the CaO₆V₂ (100) surface (Pbcn) (from the bulk band edges) was studied in ML-r²SCAN, where its VBM depth below vacuum equals 5.39 eV. Within ML-HSE06, the HgMgS₂ (112̄0) surface (R3m) (from the bulk band edges) is found to have a VBM depth below vacuum of 6.35 eV.